Estimates, from a fitted model

For each compound: ML-estimated bulk modulus K [gigapascals]; ML-estimated melting point [K]; ML-estimated Debye temperature [K]
DyLi2 [Fd-3m, no. 227]: 22.0 700 192
CaFe4Sn12: 80 980 270
Ta0.8B2Mo0.2: 316 3100 665
Fe0.6Mg0.08Co0.74Mn0.18Al1.4O4: 184 1800 650
Sn3.96Zn0.04P2.65: 51 800 262
MnReNiRu: 243 1800 426
Cr2C: 242 1900 662
Na4LiIO6: 60 1200 440
ordered CaSe0.25S0.75: 59 2500 398
Al11Pb3C8: 129 1600 455
LaAlSiSnO7: 135 1900 485
TbCu2Al2: 97 1400 354
Sm1.98Y0.02Ir2O7: 198 2000 403
MgZr5Sn3: 101 2000 314
NVO4: 23.4 550 310
Al15B6O19: 156 2000 772